Machine-learning estimates, not calculations

At the surrogate HSE06 level, the chlorine–zinc complex (Clᵢ–Zn_Al) in theta-aluminum oxide (remark: shallow levels aren't counted) shows a (0/1-) charge transition level below the CBM of 3.53 eV.